| Crystal | Space group | Method | Estimated band gap E_g [eV] |
|---|---|---|---|
| orthorhombic Li2RbP | Pmmn, No. 59 | ML-r²SCAN+rVV10 | 1.30 |
| Sc2Rh5Si3 | Cmc21 | ML-DFT-r2SCAN | 0.00 |
| orthorhombic Nb3TiC4 | Cmmm, No. 65 | ML-DFT-r2SCAN | 0.00 |
| monoclinic AgCrNp2S4 | C2/m, No. 12 | ML-DFT-r2SCAN | 0.00 |